{"formula": "hexagonal Ti2AlN (0001)/orthorhombic RuAl2 (001)", "xc": "ML-r2SCAN+rVV10 with HSE06 band edges", "remark": "this method failed a lab check", "electron barrier [eV]": 0.8}
{"formula": "amorphous 51.5HfO2-45.4SiO2-3.1La2O3 (mol%)", "xc": "ML-r2SCAN meta-GGA", "remark": "a learned potential made the glass", "static dielectric constant": 11}
{"formula": "RaTi4O9", "sg": "Pmmn", "case": "Ra diffusing interstitially, ion charge: 2, path: the easiest", "xc": "ML-r2SCAN on a learned potential's paths", "migration barrier [eV]": 3.1}
{"formula": "Im-3m Na(110) on I4/mmm Ca4Sb2O(001), fit 2", "xc": "ML-r2SCAN+rVV10", "remark": "this method failed a lab check", "work of separation [J/m²]": 0.5}
{"formula": "amorphous B43Mg42La15 oxide", "xc": "ML-r2SCAN+rVV10", "remark": "a learned potential made the glass", "Young's modulus [GPa]": 86}
{"formula": "amorphous Si67N26H7 at 2.368 g/cm³", "xc": "ML-r2SCAN+rVV10", "remark": "a learned potential made the glass", "formation energy [eV/atom]": -0.3}
{"formula": "amorphous Si39Te43Se18", "xc": "ML-r2SCAN+rVV10", "remark": "a learned potential made the glass", "formation energy [eV/atom]": -0.1}
{"formula": "AgAsPd", "sg": "Pnma", "case": "(011) surface", "xc": "ML-r2SCAN+rVV10", "surface energy [J/m2]": 0.9}
{"formula": "metallic silver (Ag)", "case": "dilute Co impurity", "xc": "ML-r2SCAN meta-GGA", "heat of solution from its element [eV]": 1.2}
{"formula": "zirconium trialuminide (ZrAl3)", "sg": "I4/mmm", "case": "(111) slab", "xc": "ML-r2SCAN meta-GGA", "work function [eV]": 4.2}
{"formula": "Ba2Sc8Mn7Sb8S2", "sg": "P-4m2", "xc": "ML-r2SCAN meta-GGA", "bulk modulus [GPa]": 63}
{"formula": "crystalline Ta3ZrC4 on amorphous Al2O3 with 7 O/nm² between them", "xc": "ML-r2SCAN meta-GGA", "remark": "a learned potential made the glass; this method failed a lab check", "effective work function [eV]": 4.3}
{"formula": "Cu4SiP8", "sg": "I41/a", "case": "point defect Ge_P", "xc": "ML-r2SCAN with HSE06 band edges", "remark": "further charges may be stable", "transition level above valence band (0/-1) [eV]": 0.2}
{"formula": "strontium titanium trioxide (SrTiO3)", "sg": "C2/m", "xc": "ML-r2SCAN meta-GGA", "mean lattice thermal conductivity with one isotope of each element at 300 K by the Boltzmann equation in r2SCAN [W/(m K)]": 3.0}
{"formula": "calcium silicon nitride (CaSiN2)", "sg": "Pna21", "xc": "ML-HSE06 hybrid DFT", "remark": "without LO-TO splitting", "top optical phonon [cm-1]": 1013}
{"formula": "Ca (111) coating on X2 oxyorthosilicate-structured Y2SiO5 (−111)", "xc": "ML-r2SCAN+rVV10", "remark": "this method failed a lab check", "work of separation [J/m²]": 1.2}
{"formula": "WGaSn", "sg": "F-43m", "xc": "ML-r2SCAN meta-GGA", "plasma frequency [eV]": 4.6}
{"formula": "ZrWO4", "sg": "P-1", "xc": "ML-r2SCAN+rVV10", "energy of formation [eV/atom]": -2.9}
{"formula": "tin niobate (SnNb2O6)", "sg": "Cc", "xc": "ML-r2SCANh", "static permittivity": 58}
{"formula": "hexagonal Mo2GaC (0001)/cubic BN (110)", "xc": "ML-r2SCAN+rVV10 with HSE06 band edges", "remark": "this method failed a lab check", "electron barrier [eV]": 3.2}
{"formula": "amorphous Sb26Te64Se10", "xc": "ML-r2SCAN with HSE06's shift", "remark": "a learned potential made the glass; this method failed a lab check", "estimated Tauc gap [eV]": 0.6}
{"formula": "amorphous 53TiO2-30ZnO-17MgO (mol%)", "xc": "ML-r2SCAN meta-GGA", "remark": "a learned potential made the glass", "static dielectric constant": 22}
{"formula": "Nb6NiCo (111)", "sg": "Pm-3", "xc": "ML-r2SCAN meta-GGA", "work function [eV]": 3.7}
{"formula": "C", "sg": "Fd-3m", "case": "Tl on C's site", "xc": "an ML model of the study of a defect (r2SCAN, against HSE06's band edges)", "remark": "further charges may be stable", "defect's formation energy in mid-gap, under the growth that favours it [eV]": 8.7}